I41/a SrZnF4(001) on P63/mmc InGaO3(11-20) by ML-r2SCAN+rVV10 with HSE06 band edges → valence band offset of SrZnF4 with respect to InGaO3 -2.26 eV
tetragonal Ga2Se4Zn (space group I-4), Li_Zn by ML-r2SCAN with HSE06 band edges (remark: further charges may be stable) → (0/-) defect level above the top of the valence band 0.28 eV
Zn2TiO4 (space group P4322) by ML-r2SCAN+U → hole mass 2.86 m0
monoclinic AuO8P2Pa (space group C2/m) by ML-HSE06 → estimated E_gap 3.08 eV
orthorhombic As2SSeZr2 (space group Imm2) by ML-r²SCAN → plasma frequency 1.19 eV
Mg2Zr3Sc3Al2In2 (space group Cmm2) by ML-r²SCAN → plasma frequency 2.31 eV
HfSi on O-terminated diamond(001) by ML-r2SCAN with HSE06 band edges (remark: this method failed a lab check) → Schottky barrier to the conduction band 3.14 eV
orthorhombic O5Sc2Sn (space group Cmcm), vanadium-for-Sc substitution by ML-HSE06 (remark: further charges may be stable) → (0/-) defect level above the top of the valence band 4.37 eV
hexagonal AlLaZn (space group P6_3/mmc), Vac_Zn×, Zn-rich regime by ML-r²SCAN → formation enthalpy 1.54 eV
orthorhombic BaClCuO4P (space group P2_12_12_1) by ML-r²SCAN → shear modulus 33.0 GPa
rhombohedral MoO6W (space group R3m) by ML-HSE06 → estimated E_gap 3.32 eV
monoclinic H2N4TiW (010) surface (space group Pm), from the bulk band edges by ML-r2SCAN+rVV10 → ionization potential (IP) 5.28 eV
tetragonal AgCuHgSe4Si (space group I-4), Al_Si, in the growth regime where the defect forms most readily by ML-r2SCAN with HSE06 band edges (remark: further charges may be stable) → energy of defect formation with the Fermi level at the gap centre 0.55 eV
Au(001) on Al-ended Ti2AlN(0001) (211 MAX structure) by ML-r2SCAN+rVV10 (remark: this method failed a lab check) → work of separation 3.33 J/m2
amorphous Hf0.62Si0.22Ge0.16O2 by ML-r2SCAN with HSE06's shift (remark: a learned potential made the glass; this method failed a lab check) → estimated band gap energy by the Tauc method 5.60 eV
trigonal Ac2MnO3Pb2Te3 (space group P-3m1) by ML-r2SCAN+rVV10 (remark: without LO-TO splitting) → highest Γ-point phonon frequency 453 1/cm
β-AlGaO3–β-Al0.5In0.25Ga1.25O3 heterointerface, coherently strained to (001)-oriented β-Al0.75In0.25GaO3 by an ML model of a dielectric-dependent hybrid+SOC (remark: this method failed a lab check) → valence band offset of β-AlGaO3 with respect to β-Al0.5In0.25Ga1.25O3 -0.17 eV
CsCdRhCl6 (space group P312) by ML-HSE06 → estimated E_gap 3.66 eV
monoclinic CSe3Ti3 (space group P2_1/m) by ML-PBEsol → shear modulus 60 GPa
amorphous titanium silicon tantalum oxynitride (Si/(Ti+Si+Ta) = 0.37, Ta/(Ti+Si+Ta) = 0.11, N/(N+O) = 0.37) by ML-r²SCAN (remark: a learned potential made the glass) → energy of formation per atom -2.19 eV/atom
tetragonal ZrO2(101) with an YGe(001) overlayer by ML-r2SCAN+rVV10 with HSE06 band edges (remark: this method failed a lab check) → Schottky barrier to the conduction band 1.16 eV
monoclinic Dy2GeO6Pd (112) surface (space group C2/c) by ML-r²SCAN → surface energy γ 1.25 J/m2
rhombohedral Bi15O48Sc16Tc (0001) surface (space group R3) by ML-r²SCAN → surface energy γ 0.85 J/m2
monoclinic AsKNa2O4 (space group C2) by ML-r²SCAN → electronic part of the relative permittivity (ε_el) 2.43
CaIrAl4 (space group Cmc21) by ML-r²SCAN → heat of formation -0.60 eV/atom
Sb2O3 (space group P21/m) by ML-r2SCAN+rVV10 → conduction-band effective mass 0.79 m0
monoclinic Mg2O4V (space group C2/m) by ML-r2SCAN+U → conduction-band effective mass 5.0 m0
orthorhombic BaK7SbTe3 (space group Immm) by ML-HSE06 → estimated E_gap 1.59 eV
δ-Cu7In3 (01-1) surface by ML-r²SCAN → workfunction 4.47 eV
LuZr2As3 (space group Fmmm), neutral Zr vacancy, Zr-rich by ML-r²SCAN → formation enthalpy 2.38 eV
monoclinic Br8H2In2K3Sc (space group C2/c) by ML-r²SCAN → r2SCAN high-frequency relative permittivity 3.62
monoclinic AsReSe (space group P2_1/c) by ML-r²SCAN → estimated E_gap 0.73 eV